## Ac3Au3Sb4 [#220]
ML-r²SCAN results
static dielectric constant: 27.7

## Li4CaSb2 [#166]
ML-r²SCAN and r²SCAN+rVV10 results
static dielectric constant: 15.1